Machine-learning estimates:

With ML-r2SCAN+rVV10, we obtain for the YbPd(110) (Pm-3m)/CuInS2(101) (I-42d) interface a shortest nearest-neighbour distance across the interface of 2.49 angstrom.

With ML-r2SCAN, we obtain for cubic Rb2NaGdH6 [Fm-3m, No. 225] a cohesive energy E_c of 2.36 eV per atom.